Machine-learning estimates, not calculations

Crystal & Method & Work of separation [J/m²] \\
\hline
Fm-3m Al(111) on Pm-3m RuAl(110) & surrogate r2SCAN+rVV10 & 4.32 \\
Fdd2 Y$_3$Ge$_5$ (011) deposited on Pm-3m NbRh$_3$ (110) & surrogate r2SCAN+rVV10 & 4.28 \\
Pm-3m PrHg(110) on Pm-3m SrHg(110) & surrogate r2SCAN+rVV10 & 1.63 \\